Properties predicted by machine learning for materials that may not exist (not first-principles results).

Calculations on Ba3La2Sn3Au2 [Pmmn] with ML-DFT-r2SCAN yield an average linear thermal expansion coefficient at 300 K of 14.1 10⁻⁶/K.

With ML-r²SCAN, quasi-harmonic to first order, we obtain for NbTlO4 [C2/m, monoclinic] a r²SCAN orientation-averaged coefficient of linear thermal expansion at 300 K of 3.4 10⁻⁶/K.

Calculations on Ir4YN6 [Cmcm, orthorhombic] with ML-r²SCAN, quasi-harmonic to first order yield a r²SCAN orientation-averaged coefficient of linear thermal expansion at 300 K of 5.1 10⁻⁶/K.

Calculations on AgSc5Sb3 [P63/mcm, hexagonal] with ML-DFT-r2SCAN yield an average linear thermal expansion coefficient at 300 K of 13.2 10⁻⁶/K.

Calculations on RuSr4O6 [R-3c, rhombohedral] with ML-DFT-r2SCAN yield an average linear thermal expansion coefficient at 300 K of 11.7 10⁻⁶/K.

Calculations on Ba3TeO4Br2 [Amm2, orthorhombic] with ML-r²SCAN+rVV10, quasi-harmonic to first order yield a r²SCAN orientation-averaged coefficient of linear thermal expansion at 300 K of 16.8 10⁻⁶/K.

With ML-DFT-r2SCAN, we obtain for Al4SrO7 [C2/c, monoclinic] an average linear thermal expansion coefficient at 300 K of 3.0 10⁻⁶/K.

With ML-r²SCAN, quasi-harmonic to first order, we obtain for Ti2NaN3 [Pm, monoclinic] a r²SCAN orientation-averaged coefficient of linear thermal expansion at 300 K of 9.9 10⁻⁶/K.

With ML-DFT-r2SCAN, we obtain for TiSc4O8 [C2/m, monoclinic] an average linear thermal expansion coefficient at 300 K of 7.2 10⁻⁶/K.

Calculations on Al2GeN [P63/mmc, hexagonal] with ML-r²SCAN+rVV10, quasi-harmonic to first order yield a r²SCAN orientation-averaged coefficient of linear thermal expansion at 300 K of 10.1 10⁻⁶/K.

With ML-r²SCAN, quasi-harmonic to first order, we obtain for AgTa3Si [P4/nmm, tetragonal] a r²SCAN orientation-averaged coefficient of linear thermal expansion at 300 K of 7.2 10⁻⁶/K.

With ML-r²SCAN, quasi-harmonic to first order, we obtain for MnSi4Bi4 [P1, triclinic] a r²SCAN orientation-averaged coefficient of linear thermal expansion at 300 K of 12.8 10⁻⁶/K.

With ML-r²SCAN, quasi-harmonic to first order, we obtain for LiBaAsSe3 [P-3] a r²SCAN orientation-averaged coefficient of linear thermal expansion at 300 K of 21.8 10⁻⁶/K.

Calculations on Zr3O3N2 [P21/c, monoclinic] with ML-r²SCAN, quasi-harmonic to first order yield a r²SCAN orientation-averaged coefficient of linear thermal expansion at 300 K of 5.3 10⁻⁶/K.

Calculations on Be3Te3Pb2S10 [Fm-3m] with ML-DFT-r2SCAN yield an average linear thermal expansion coefficient at 300 K of 16.3 10⁻⁶/K.

With ML-r²SCAN, quasi-harmonic to first order, we obtain for W3Cr3Al2 [Ia-3d] a r²SCAN orientation-averaged coefficient of linear thermal expansion at 300 K of 6.6 10⁻⁶/K.

Calculations on BiTe5 [Cmcm, orthorhombic] with ML-DFT-r2SCAN yield an average linear thermal expansion coefficient at 300 K of 19.9 10⁻⁶/K.

With ML-DFT-r2SCAN, we obtain for MgPNS2 [Amm2, orthorhombic] an average linear thermal expansion coefficient at 300 K of 9.7 10⁻⁶/K.

Calculations on AlLa2O3N [I4mm, tetragonal] with ML-r²SCAN, quasi-harmonic to first order yield a r²SCAN orientation-averaged coefficient of linear thermal expansion at 300 K of 9.2 10⁻⁶/K.

Calculations on FeScC2 [P4/nmm, tetragonal] with ML-DFT-r2SCAN yield an average linear thermal expansion coefficient at 300 K of 7.8 10⁻⁶/K.

With ML-r²SCAN, quasi-harmonic to first order, we obtain for Pa2Sc6Mg4Tb3Te4 [C2/m, monoclinic] a r²SCAN orientation-averaged coefficient of linear thermal expansion at 300 K of 12.0 10⁻⁶/K.

With ML-r²SCAN, quasi-harmonic to first order, we obtain for MgHfN2 [P4/mmm, tetragonal] a r²SCAN orientation-averaged coefficient of linear thermal expansion at 300 K of 8.6 10⁻⁶/K.

Calculations on Ba2GaNbO6 [R-3m] with ML-r²SCAN, quasi-harmonic to first order yield a r²SCAN orientation-averaged coefficient of linear thermal expansion at 300 K of 11.2 10⁻⁶/K.

With ML-DFT-r2SCAN, we obtain for Nb2CuO6 [Pbcn, orthorhombic] an average linear thermal expansion coefficient at 300 K of 6.3 10⁻⁶/K.

Calculations on BeB2Te4 [I-4, tetragonal] with ML-r²SCAN, quasi-harmonic to first order yield a r²SCAN orientation-averaged coefficient of linear thermal expansion at 300 K of 8.3 10⁻⁶/K.

Calculations on MnBaF4 [I41/amd, tetragonal] with ML-r²SCAN, quasi-harmonic to first order yield a r²SCAN orientation-averaged coefficient of linear thermal expansion at 300 K of 14.0 10⁻⁶/K.

Calculations on Au16AgY2 [R3m, rhombohedral] with ML-r²SCAN, quasi-harmonic to first order yield a r²SCAN orientation-averaged coefficient of linear thermal expansion at 300 K of 16.2 10⁻⁶/K.

Calculations on SnPt2O6 [P-31m, trigonal] with ML-r²SCAN, quasi-harmonic to first order yield a r²SCAN orientation-averaged coefficient of linear thermal expansion at 300 K of 4.6 10⁻⁶/K.

With ML-r²SCAN, quasi-harmonic to first order, we obtain for ZnBa2F7 [C2/c, monoclinic] a r²SCAN orientation-averaged coefficient of linear thermal expansion at 300 K of 20.0 10⁻⁶/K.

Calculations on FeNb14Si7 [I41/amd, tetragonal] with ML-DFT-r2SCAN yield an average linear thermal expansion coefficient at 300 K of 6.5 10⁻⁶/K.

Calculations on GaCoMo [P3m1, trigonal] with ML-r²SCAN, quasi-harmonic to first order yield a r²SCAN orientation-averaged coefficient of linear thermal expansion at 300 K of 9.1 10⁻⁶/K.

With ML-r²SCAN, quasi-harmonic to first order, we obtain for Ac3Te4 [I-43d, cubic] a r²SCAN orientation-averaged coefficient of linear thermal expansion at 300 K of 18.3 10⁻⁶/K.